Machine-learning estimates, not calculations

compound	functional	remark	work of separation [J/m²]
film of FeP₂(010) on Zn₂PN₃(100)	ML-estimated r²SCAN+rVV10	-	1.3
R-3m CuRhO2(10-14) on F-43m CdTe(110)	ML-estimated r²SCAN+rVV10	-	0.99
Fm-3m TbAs(100) on Fd-3m Ge(110)	ML-estimated r²SCAN+rVV10	this method failed a lab check: work of separation	1.08
film of Mo(110) on CoGa(110)	ML-estimated r²SCAN+rVV10	-	4.47
film of HoS(100) on Bi₂TeO₅(100)	ML-estimated r²SCAN+rVV10	this method failed a lab check: work of separation	1.68
film of TiAlN₂(001) [rock salt (100)] on Fe(111)	ML-estimated r²SCAN+rVV10	-	3.2
film of TlInTe₂(110) on LiF(100)	ML-estimated r²SCAN+rVV10	-	0.12
film of CoGa(110) on cubic CdSe(110)	ML-estimated r²SCAN+rVV10	this method failed a lab check: work of separation	1.1
film of PtAl(111) on SmRh(100)	ML-estimated r²SCAN+rVV10	-	3.96
film of HfGe₂(010) on Sb₂Se₃(100)	ML-estimated r²SCAN+rVV10	this method failed a lab check: work of separation	1.19
Fd-3m ScNi2(111) on F-43m TiCoSb(100)	ML-estimated r²SCAN+rVV10	this method failed a lab check: work of separation	2.94
P63/mmc TiSe(10-10) on Im-3m K(110)	ML-estimated r²SCAN+rVV10	-	0.62